Values estimated by a neural network (not calculations)

Crystal	Space group	Method	Valence-band spin-splitting energy [meV]
triclinic KSrCuH<sub>4</sub>	P-1	ML-r2SCAN with spin–orbit coupling	0.00